These calculated values have been blurred a little, so none is exact

m-HfO₂, complex of a copper interstitial and strontium incorporated on the hafnium sublattice (Cuᵢ–Sr_Hf) | approximate HSE06 hybrid DFT | (+/2+) defect level above the top of the valence band: 0.57 eV
HfZrO₄ in Pc, complex of a hydrogen interstitial and fluorine incorporated on the oxygen sublattice (Hᵢ–F_O), modeled as an ordered alloy | approximate HSE06 hybrid DFT | binding energy (Fermi level at the host's own trapped hole's level, isolated defects minus complex): -0.2 eV